Surrogate-model predictions

Lu_i migration in HfZrO4 (HZO) (Pc, no. 7) (ordered ferroelectric, triply positive) was studied in ML-estimated r²SCAN, where its migration barrier equals 2.31 eV.
Ti on Ga's site next to interstitial Li in β-Ga2O3 (C2/m) was studied in ML-predicted HSE06 (remark: shallow levels aren't counted), where its transition level ε(+2/+1) measured from the VBM equals 3.11 eV.
A vacancy–Cr defect pair (V_Ge–Cr_i) in alpha-germanium was studied in ML-estimated HSE06, where its complex binding energy (> 0 is attractive) for neutral defects equals 2.91 eV.
Within ML-HSE06, a Cd–Si defect pair (Cd_Al–Si_Al) in sapphire (aluminium oxide) is found to have a complex binding energy (> 0 is attractive) for (Cd_Al-Si_Al)^{0} formed from Cd_Al^{-1} + Si_Al^{+1} of 0.63 eV.
Within ML-estimated HSE06, an Al–Li defect pair (Al_C–Li_i) in 4H-silicon carbide (P63mc, no. 186) (remark: shallow levels aren't counted) is found to have a transition level ε(+2/+1) measured from the VBM of 0.41 eV.
An As–Ca defect pair (As_Sr–Ca_Sr) in tetragonal strontium titanium oxide (I4/mcm, no. 140) was studied in ML-HSE06, where its complex binding energy (> 0 is attractive) for (As_Sr-Ca_Sr)^{+1} formed from As_Sr^{+1} + Ca_Sr^{0} equals 0 eV.
An I–F defect pair (I_N–F_i) in Si2N2O (disilicon dinitride oxide) (Cmc21, no. 36) was studied in ML-predicted HSE06, where its complex binding energy (> 0 is attractive) for neutral defects equals 4 eV.
Within surrogate HSE06, a Na–vacancy defect pair (Na_Ga–V_Zn) in InGaZnO4 (IGZO) (P2/m, no. 10) (an ordered alloy) (remark: shallow levels aren't counted) is found to have a transition level ε(−3/−4) measured from the VBM of 2.22 eV.
A S–Ti defect pair (S_P–Ti_In) in zinc-blende indium(III) phosphide (F-43m, no. 216) was studied in estimated HSE06, where its complex binding energy (> 0 is attractive) for neutral defects equals 0.13 eV.
Within ML-estimated HSE06, Ag on Hf's site next to Al on Hf's site in monoclinic HfO2 (P21/c) is found to have a complex binding energy (> 0 is attractive) for (Ag_Hf-Al_Hf)^{-1} formed from Ag_Hf^{0} + Al_Hf^{-1} of 1.16 eV.
Within ML-HSE06, an As–C defect pair (As_Y–C_i) in bixbyite yttrium(III) oxide (remark: shallow levels aren't counted) is found to have a transition level ε(0/−1) measured from the VBM of 3.88 eV.
Interstitial Cr next to interstitial F in ceria (CeO2) (Fm-3m) was studied in ML-estimated HSE06, where its complex binding energy (> 0 is attractive) for (Cr_i-F_i)^{+1} formed from Cr_i^{+2} + F_i^{-1} equals 0.7 eV.
Within ML-HSE06, an O–Si defect pair (O_Se–Si_W) in 2H-tungsten diselenide (P63/mmc, no. 194) is found to have a complex binding energy (> 0 is attractive) for neutral defects of 0.15 eV.
Within ML-predicted HSE06, a Mg–Se defect pair (Mg_Si–Se_Si) in zinc-blende SiGe (an ordered alloy) is found to have a complex binding energy (> 0 is attractive) for (Mg_Si-Se_Si)^{0} formed from Mg_Si^{-2} + Se_Si^{+2} of 1.22 eV.
Within ML-predicted r²SCAN, Re_i migration in BAs (boron arsenide) (F-43m, no. 216) (zinc-blende, net charge 0) is found to have a migration barrier of 2.01 eV.
Ru_i migration in Y3Al5O12 (yttrium aluminum garnet) (Ia-3d, no. 230) (garnet, triply positive) was studied in ML-r²SCAN, where its migration barrier equals 1.37 eV.
Within ML-estimated HSE06, a Be–H defect pair (Be_i–H_i) in β-silicon nitride is found to have a complex binding energy (> 0 is attractive) for neutral defects of 2.25 eV.
Within estimated HSE06, a Fe–O defect pair (Fe_Al–O_N) in w-aluminum nitride (remark: shallow levels aren't counted) is found to have a transition level ε(0/−2) measured from the VBM of 5.42 eV.
Pt_i migration in MoS2 (molybdenum(IV) sulfide) (P63/mmc, no. 194) (bulk 2H, doubly positive) was studied in ML-estimated r²SCAN, where its migration barrier equals 1.08 eV.
A B–Cr defect pair (B_Be–Cr_i) in alpha-beryllia was studied in surrogate HSE06, where its complex binding energy (> 0 is attractive) for (B_Be-Cr_i)^{+2} formed from B_Be^{+1} + Cr_i^{+1} equals -0.18 eV.
Within estimated HSE06, N on O's site next to interstitial O in α-quartz SiO2 (P3221) is found to have a complex binding energy (> 0 is attractive) for (N_O-O_i)^{+2} formed from N_O^{+1} + O_i^{+1} of 1.85 eV.
Within ML-predicted HSE06, As_i migration in ZrSiO4 (zirconium orthosilicate) (I41/amd, no. 141) (zircon-type, singly positive) is found to have a migration barrier of 0.58 eV.
A Na–Si defect pair (Na_i–Si_i) in diamond cubic silicon (Fd-3m, no. 227) was studied in ML-predicted HSE06, where its complex binding energy (> 0 is attractive) for (Na_i-Si_i)^{-1} formed from Na_i^{+1} + Si_i^{-1} + e⁻ equals 1.23 eV.
Within ML-HSE06, N on O's site next to Ti on La's site in hexagonal La2O3 (P-3m1) is found to have a complex binding energy (> 0 is attractive) for neutral defects of 2.06 eV.